Approximate values from a learned model for possibly hypothetical materials:

tetragonal MoSi2 (001)/rock-salt NdTe (100) interface, fit 2 | ML-r2SCAN+rVV10 | closest atomic contact across the interface 2.8 Å
cubic Cs2PtCl6 (100)/tetragonal V5Si3 (100) interface | ML-r2SCAN+rVV10 | closest atomic contact across the interface 2.4 Å
bcc Li (110)/rhombohedral BaSiF6 (11-20) interface | ML-r2SCAN+rVV10 | closest atomic contact across the interface 1.9 Å
tetragonal Ti4O5 (101)/cubic Si (111) interface, fit 3 | ML-r2SCAN+rVV10 | closest atomic contact across the interface 2.4 Å
trigonal SiTe2 (01-11)/cubic Si (111) interface | ML-r2SCAN+rVV10 | closest atomic contact across the interface 2.4 Å
hexagonal Tm (0001)/B2 HoRh (110) interface | ML-r2SCAN+rVV10 | closest atomic contact across the interface 2.7 Å
rhombohedral Ba3Nb2O8 (01-12)/hexagonal GaN (10-10) interface, fit 3 | ML-r2SCAN+rVV10 | closest atomic contact across the interface 1.9 Å
monoclinic HfSe3 (10-1)/cubic CaS (100) interface | ML-r2SCAN+rVV10 | closest atomic contact across the interface 2.8 Å
rhombohedral In5Cl9 (01-12)/tetragonal CuBSe2 (101) interface | ML-r2SCAN+rVV10 | closest atomic contact across the interface 2.2 Å
rhombohedral Bi2Se3 (0001)/cubic Si (100) interface | ML-r2SCAN+rVV10 | closest atomic contact across the interface 2.3 Å
α2-Ti3Al (0001)/monoclinic HfSe3 (001) interface | ML-r2SCAN+rVV10 | closest atomic contact across the interface 2.5 Å
hexagonal Tm (10-10)/C15 HfMo2 (100) interface | ML-r2SCAN+rVV10 | closest atomic contact across the interface 2.8 Å